Surrogate-model predictions

With ML-r2SCAN, we obtain for interstitially diffusing Zr with charge +4 in wurtzite GaN a migration barrier of 1.65 eV.